Surrogate-model predictions

* Al (100)/LaBi (100) interface: ML-r2SCAN+rVV10 ideal work of separation 1.1 J/m²
* Ni3Si (100)/Re (10-10) interface: ML-r2SCAN+rVV10 ideal work of separation 5.4 J/m²